Estimated by a model fitted to DFT

## P4/mmm FePt(001) on Pnma LaGaO3(110)
ML-predicted r²SCAN+rVV10 results
remark: this method failed a lab check: work of separation
work per unit area to separate the interface into two free surfaces: 1.55 J m-2

## I4/mcm Zr$_2$Ni (211) on P6$_3$/mmc ZrNi$_3$ (10-11)
ML-predicted r²SCAN+rVV10 results
work per unit area to separate the interface into two free surfaces: 4.55 J m-2

## Pnma Ru$_2$Si (010) on Ibam Ba$_2$ZnBi$_2$ (010)
ML-predicted r²SCAN+rVV10 results
remark: this method failed a lab check: work of separation
work per unit area to separate the interface into two free surfaces: 1.55 J m-2

## Pmn21 Cu2ZnSiS4(010) on Pmn21 AgCu2PS4(010)
ML-predicted r²SCAN+rVV10 results
work per unit area to separate the interface into two free surfaces: 0.77 J m-2